Predictions of a model fitted to DFT for materials that may not exist (not calculations):

* Mg2SiO4 (Imma), Co_Mg: an ML model of the study of a defect (r2SCAN, against HSE06's band edges, with one trapped carrier's self-interaction removed) (remark: further charges may be stable) defect's formation energy in mid-gap, under the growth that favours it 0.43 eV
* HfI2Cl2 (P2/c), S_Cl: an ML model of the study of a defect (r2SCAN+rVV10, against HSE06's band edges) (remark: further charges may be stable) defect's formation energy in mid-gap, under the growth that favours it 0.72 eV
* Y3AuO6 (P-1), Au_Y, defect formation energy minimized over growth conditions: ML-r2SCAN with HSE06 band edges (remark: further charges may be stable) formation energy with Fermi level in mid gap 2.19 eV
* KDyCdTe3 (Cmcm), v_Cd, defect formation energy minimized over growth conditions: ML-r2SCAN+rVV10 with HSE06 band edges (remark: further charges may be stable) formation energy with Fermi level in mid gap 0.26 eV
* MgV2O6 (Pbcn), interstitial H, in the growth that favours it most: ML-r2SCAN with HSE06 band edges (remark: further charges may be stable) formation energy with Fermi level in mid gap -0.31 eV
* CaGa6V4O20 (P-1), Ga_Ca, defect formation energy minimized over growth conditions: ML-r2SCAN with HSE06 band edges (remark: further charges may be stable) formation energy with Fermi level in mid gap 1.12 eV
* Ag2ZnSiS4 (I-4), Ni on Zn's site, in the growth that favours it most: ML-r2SCAN with HSE06 band edges (remark: further charges may be stable) formation energy with Fermi level in mid gap 0.21 eV
* ordered RuSe0.5S1.5 (P2_1), N_S: an ML model of the study of a defect (r2SCAN, against HSE06's band edges) (remark: further charges may be stable) defect's formation energy in mid-gap, under the growth that favours it 3.08 eV
* Ba2B4Se13 (P2_1/c), N_Se, defect formation energy minimized over growth conditions: ML-r2SCAN with HSE06 band edges (remark: further charges may be stable) formation energy with Fermi level in mid gap 2.72 eV
* Ba2YAg5S6 (P2_1/c), v_Ba, defect formation energy minimized over growth conditions: ML-r2SCAN with HSE06 band edges (remark: further charges may be stable) formation energy with Fermi level in mid gap 0.14 eV
* ordered Sn0.5Ge0.5Te (Pm), Na_Sn: an ML model of the study of a defect (r2SCAN+rVV10, against HSE06's band edges) (remark: further charges may be stable) defect's formation energy in mid-gap, under the growth that favours it -0.43 eV
* Bi14Mo5O36 (C2), Bi_Mo, defect formation energy minimized over growth conditions: ML-r2SCAN with HSE06 band edges (remark: further charges may be stable) formation energy with Fermi level in mid gap 1.65 eV
* BaTi6O13 (P-1), Pb_Ti: an ML model of the study of a defect (r2SCAN, against HSE06's band edges) (remark: further charges may be stable) defect's formation energy in mid-gap, under the growth that favours it 1.78 eV
* Ba2Ti3O8 (P4_332), Al_Ti: an ML model of the study of a defect (r2SCAN, against HSE06's band edges, with one trapped carrier's self-interaction removed) (remark: further charges may be stable) defect's formation energy in mid-gap, under the growth that favours it 0.58 eV
* In2O3 (Ia-3), Pm_In, defect formation energy minimized over growth conditions: ML-r2SCAN with HSE06 band edges (remark: further charges may be stable) formation energy with Fermi level in mid gap 0.60 eV
* CeSbTe3 (P2/m), Te_i, defect formation energy minimized over growth conditions: ML-r2SCAN+rVV10 with HSE06 band edges (remark: further charges may be stable) formation energy with Fermi level in mid gap 1.48 eV
* InAlP2 (Pna21), S on P's site: an ML model of the study of a defect (r2SCAN+rVV10, against HSE06's band edges, with one trapped carrier's self-interaction removed) (remark: further charges may be stable) defect's formation energy in mid-gap, under the growth that favours it 0.45 eV
* LiCd(CO3)(OH) (Pmn2_1), Li_i, defect formation energy minimized over growth conditions: ML-r2SCAN with HSE06 band edges (remark: further charges may be stable) formation energy with Fermi level in mid gap 0.73 eV
* NaCuGa2O4 (P-6m2), Na_Cu, defect formation energy minimized over growth conditions: ML-r2SCAN with HSE06 band edges (remark: further charges may be stable) formation energy with Fermi level in mid gap 0.87 eV
* Mg2Ti3O8 (P6_3mc), F_O, defect formation energy minimized over growth conditions: ML-r2SCAN with HSE06 band edges (remark: further charges may be stable) formation energy with Fermi level in mid gap -1.52 eV
* AlGeP (P3m1), Si_P: an ML model of the study of a defect (r2SCAN, against HSE06's band edges) (remark: further charges may be stable) defect's formation energy in mid-gap, under the growth that favours it 0.25 eV
* La2O3 (P-3m1), Mg_La, defect formation energy minimized over growth conditions: ML-r2SCAN with HSE06 band edges (remark: further charges may be stable) formation energy with Fermi level in mid gap 0.69 eV
* Ca2Bi2Te5 (P-3m1), v_Ca, defect formation energy minimized over growth conditions: ML-r2SCAN+rVV10 with HSE06 band edges (remark: further charges may be stable) formation energy with Fermi level in mid gap -0.05 eV
* ordered Ba0.25Sr0.75O (Cmmm), Tb_Sr, defect formation energy minimized over growth conditions: ML-r2SCAN with HSE06 band edges (remark: further charges may be stable) formation energy with Fermi level in mid gap -1.57 eV
* In4Ga2AsP5 (C2), P vacancy, in the growth that favours it most: ML-r2SCAN with HSE06 band edges (remark: further charges may be stable) formation energy with Fermi level in mid gap 1.83 eV
* Bi3O2S3 (I4/mmm), N_i: an ML model of the study of a defect (r2SCAN+rVV10, against HSE06's band edges) (remark: further charges may be stable) defect's formation energy in mid-gap, under the growth that favours it 3.50 eV
* Sc6WO12 (R-3), v_O, defect formation energy minimized over growth conditions: ML-r2SCAN with HSE06 band edges (remark: further charges may be stable) formation energy with Fermi level in mid gap -0.14 eV
* LiMg2SbP (P21), S on P's site, in the growth that favours it most: ML-r2SCAN+rVV10 with HSE06 band edges (remark: further charges may be stable) formation energy with Fermi level in mid gap 0.89 eV
* NaPrS2 (Fd-3m), Ag_S, defect formation energy minimized over growth conditions: ML-r2SCAN+rVV10 with HSE06 band edges (remark: further charges may be stable) formation energy with Fermi level in mid gap 1.56 eV
* Na2AgPS4 (Pnn2), v_Na, defect formation energy minimized over growth conditions: ML-r2SCAN+rVV10 with HSE06 band edges (remark: further charges may be stable) formation energy with Fermi level in mid gap -0.44 eV
* YVO4 (Cmcm), Cu_i, defect formation energy minimized over growth conditions: ML-r2SCAN with HSE06 band edges (remark: further charges may be stable) formation energy with Fermi level in mid gap 0.32 eV
* ordered Sn0.5Ge0.5Se (Pm), O_Se: an ML model of the study of a defect (r2SCAN+rVV10, against HSE06's band edges) (remark: further charges may be stable) defect's formation energy in mid-gap, under the growth that favours it 1.04 eV